Machine-learning estimates for known or invented materials (not first-principles results):

amorphous C60H40 (density 2.800 g/cm³)
functional: ML-r2SCAN+rVV10
remark: a learned potential made the glass
Young's modulus: 557 GPa

NiTeF6 (space group R-3)
functional: ML-r2SCAN+U
mean electron mass: 3.6 electron masses

D03 LaMg3(111)/hexagonal TaSi2(10-11) interface
functional: ML-r2SCAN+rVV10
remark: this method failed a lab check
work of separation: 2.66 J/m²

amorphous 34.2Al2O3-59.1SiO2-6.7HfO2 (mol%)
functional: ML-r2SCAN+rVV10
remark: a learned potential made the glass
Young's modulus: 100 GPa

O-terminated diamond(111) contacted by Rh2P
functional: ML-r2SCAN with HSE06 band edges
remark: this method failed a lab check
electron barrier: 3.78 eV

Cs4SnBi16SeS26 (space group C2/c)
functional: ML-r2SCAN+rVV10
mean electron mass: 0.35 electron masses

amorphous Sb25As9Ge4Se62
functional: ML-HSE06
remark: a learned potential made the glass
predicted gap without tail states: 1.93 eV

amorphous Ge23Si15Ga40Se22
functional: ML-r2SCAN+D3
remark: a learned potential made the glass
predicted gap without tail states: 1.58 eV